Rough figures, taken from calculations and perturbed at random

{"formula": "polar orthorhombic HfO2", "case": "V_Hf-V_O complex", "xc": "approximate HSE06", "remark": "v_Hf–v_O(-6) may not be converged; v_Hf(-4) may not be converged; v_Hf can rearrange into a lower defect", "binding energy for E_F pinned at the conduction band's bottom [eV]": -0.09}
{"formula": "bixbyite In2O3", "sg": "Ia-3", "case": "extra H atom between lattice sites and substitutional Ge on the In site side by side", "xc": "approximate HSE06", "binding energy with pair and constituents neutral [eV]": -0.41}
{"formula": "zinc-blende GaAs", "sg": "F-43m", "case": "single H interstitial and the As-on-Ga substitution side by side", "xc": "approximate HSE06", "binding energy of the neutral pair [eV]": 1.26}
{"formula": "monoclinic ZrO2", "case": "Cl atom occupying an O site paired with Ta in place of one Zr atom", "xc": "approximate HSE06", "pair binding energy at total charge +1 [eV]": -0.29}
{"formula": "wurtzite GaN", "sg": "P63mc", "case": "Si on Ga's site next to Sn on Ga's site", "xc": "approximate HSE06", "binding energy, neutral complex from neutral partners [eV]": -0.36}
{"formula": "4H-SiC", "sg": "P63mc", "case": "Sc_Si-C_i complex", "xc": "approximate HSE06", "binding energy for Sc_Si(-1) + C_i(+2) → Sc_Si–C_i(+1) [eV]": 1.08}
{"formula": "diamond cubic Si", "sg": "Fd-3m", "case": "In on Si's site next to Sb on Si's site", "xc": "approximate HSE06", "neutral-state association energy [eV]": 1.19}
{"formula": "molybdenite (MoS2)", "sg": "P63/mmc", "case": "P at a S site paired with a Ta_Mo substitution", "xc": "approximate HSE06", "binding energy (positive if they attract) (P_S(-1) + Ta_Mo(-1) + 2 h⁺ → P_S–Ta_Mo(0)) [eV]": 0.23}
{"formula": "alpha-quartz SiO2", "case": "C_Si-F_i pair", "xc": "approximate HSE06", "remark": "C_Si–F_i(+1) can rearrange into a lower defect; C_Si–F_i can rearrange into a lower defect; F_i(+1) can rearrange into a lower defect; F_i can rearrange into a lower defect", "pair binding energy for a Fermi level at the valence band's top [eV]": 0.88}
{"formula": "bulk hexagonal BN", "case": "Be_B-C_B pair", "xc": "approximate HSE06", "pair binding energy for a Fermi level at the conduction band's bottom [eV]": 0.03}
{"formula": "beta-Ga2O3", "sg": "C2/m", "case": "complex of a N_O substitution and Si at a Ga site", "xc": "approximate HSE06", "association energy for N_O(+1) + Si_Ga(+1) → N_O–Si_Ga(+2) [eV]": -0.64}